Estimated by a model fitted to DFT

Crystal & Method & Remark & Separation work [J/m2] \\
\hline
I4/mcm Fe2B(001) on P4/nmm WO3(001) & surrogate r2SCAN+rVV10 & this method failed a lab check: work of separation & 1.35 \\
pyrochlore Bi2Ir2O7(111)/CsCl-type HoHg(100) junction & surrogate r2SCAN+rVV10 & - & 5.07 \\
CrB-type NiB(010)/orthorhombic Ag3Sn(001) junction & surrogate r2SCAN+rVV10 & - & 2.12 \\
cubic YZn(100)/orthorhombic W2C(111) junction & surrogate r2SCAN+rVV10 & - & 3.87 \\
B2 PrMg(111)/L12 HfIr3(111) junction & surrogate r2SCAN+rVV10 & - & 3.72 \\
hexagonal V2AlC(0001)/cubic SrTe(100) junction & surrogate r2SCAN+rVV10 & this method failed a lab check: work of separation & 1.31 \\
P63/mmc MgMoN2(10-10) on Pnma SrZnO2(001) & surrogate r2SCAN+rVV10 & - & 1.15 \\
tetragonal HfH2(101)/tetragonal SrTiN2(001) junction & surrogate r2SCAN+rVV10 & this method failed a lab check: work of separation & 0.88 \\